Au3In–AlSb(001) interface
functional: ML-r2SCAN with HSE06 band edges
remark: this method failed a lab check
electron barrier: 1.06 eV

orthorhombic Ba5YAl3Zn2In2 (Pmm2)
functional: ML-DFT-r2SCAN
formation energy: -0.33 eV/atom

amorphous Te83As17 oxide
functional: ML-DFT-r2SCAN
remark: a learned potential made the glass
static dielectric constant: 21.3

orthorhombic Re3CoOs (Amm2), (010)-oriented surface
functional: ML-DFT-r2SCAN
surface energy: 3.12 J/m2

junction between β-(In0.125Ga0.875)2O3 and β-Al1.25In0.25Ga0.5O3, strained to β-Al0.25Ga1.75O3 (−201)
functional: an ML model of a dielectric-dependent hybrid + spin-orbit coupling
remark: this method failed a lab check
electron barrier from the first layer into the second: 0.82 eV

a-S-Ge-As (20 at.% Ge and 8 at.% As, balance S)
functional: an ML model of a learned potential
density: 2.41 g/cm³

bilayer PdZnTeO6
functional: ML-r2SCAN+rVV10
remark: this method failed a lab check
work of separation: 0.453 J/m²

amorphous SiO2/HfO2 with an oxide layer of 75% U and 25% Sm
functional: ML-DFT-r2SCAN
remark: a learned potential made the glass; this method failed a lab check; the HfO2 is largely crystalline
threshold shift: -0.217 V

tetragonal Th3Ga2Pt (P4/mmm)
functional: ML-DFT-r2SCAN
bulk modulus: 94 GPa

Zn2InPN4 (Pbcm)
functional: ML-DFT-r2SCAN
predicted band gap: 1.76 eV

bilayer Ti2AsTe2
functional: ML-r2SCAN+rVV10
remark: this method failed a lab check
work of separation: 0.371 J/m²

CuPd(110)/C-terminated antiperovskite-type Ti3AlC(001) stack
functional: ML-r2SCAN+rVV10
remark: this method failed a lab check
work of separation: 3.67 J/m²

LuFeO2 (R-3m)
functional: ML-r2SCANh
static dielectric constant: 12.9

CuPt3Rh4 (Pmm2)
functional: ML-DFT-r2SCAN
bulk modulus: 253 GPa

a-Hf-La-Zr-O (cation ratio Hf:La:Zr = 62:35:3)
functional: ML-DFT-r2SCAN
remark: a learned potential made the glass
static dielectric constant: 21.5

tetragonal FeRuIr6 (P4/mmm), neutral vacancy on the iron sublattice (VFe), Fe-rich
functional: ML-DFT-r2SCAN
formation energy: 2.29 eV

monoclinic Sr3Mn2Co2Pt4O17 (P21)
functional: ML-DFT-HSE06
electronic permittivity: 5.26

orthorhombic Mo7N (Amm2)
functional: ML-DFT-r2SCAN
phonon-limited resistivity at 300 K: 24.4 μΩ cm

SrNiO2 (Cmcm), Sr migration by the vacancy mechanism, charge: 2, path: the easiest
functional: ML-HSE06 on a learned potential's paths
migration barrier: 1.41 eV

ML ZrSe3 supported on ZrSiSe
functional: ML-r2SCAN+rVV10
unrelaxed work of separation: 0.34 J/m²

monoclinic CsCu2Al3O6 (P21/m)
functional: ML-DFT-r2SCAN
predicted band gap: 1.98 eV

trigonal Na9Sc3V8PbO30 (P-3m1)
functional: ML-DFT-PBEsol
static dielectric constant: 16.1

rhombohedral Ni2MnFe3(PO4)6 (R3)
functional: ML-r2SCAN+U
plasma frequency: 0.70 eV

rhombohedral SrTbZnRuO6 (R3)
functional: ML-r2SCANh
electronic permittivity: 5.39

Ni-Co-Mo amorphous alloy (28 at.% Co and 18 at.% Mo, balance Ni)
functional: ML-DFT-r2SCAN
remark: a learned potential made the glass
formation energy: 0.14 eV/atom

cubic SrTe(100)/tetragonal Pb2ZrTiO6(100) [perovskite (110)] heterojunction
functional: ML-r2SCAN+rVV10 with HSE06 band edges
valence offset (film less substrate): 1.79 eV

ML WSe2 supported on Nb2CS2
functional: ML-r2SCAN+rVV10
unrelaxed work of separation: 0.36 J/m²

Co-Ti-Y amorphous alloy (31 at.% Ti and 11 at.% Y, balance Co)
functional: ML-DFT-r2SCAN
remark: a learned potential made the glass; the modulus is about 15% above a fully relaxed glass's
Young's modulus: 103 GPa

a-Bi29Al11.2Si4.5O27.7N27.7
functional: ML-r2SCAN+rVV10
remark: a learned potential made the glass
Young's modulus: 70 GPa

trigonal PuNpSb2 (P-31m)
functional: ML-r2SCAN+rVV10
shear modulus: 33.8 GPa

orthorhombic Gd2GeB2O8 (Pbcn), (010)-oriented surface, from the bulk band edges
functional: ML-DFT-HSE06
ionization energy: 7.46 eV

Y3ScSi3 (Cc), (111) surface
functional: ML-DFT-r2SCAN
work function: 3.12 eV